Machine-learning estimates, not calculations

{"formula": "Mo₂N(101)/Ni₃P(110)", "xc": "ML-estimated r²SCAN+rVV10", "work of separation (WoS) [J/m²]": 4.05}